Surrogate-model predictions

We ran estimated HSE06 on Al_int carrying total charge +3 in tetragonal ZrO2 and found that its diffusion barrier is 2.13 eV. We ran ML-r2SCAN on Nb_Si + V_Si complex, q = +2 in SiC in F-43m (3C) and found that its migration enthalpy is 6.08 eV.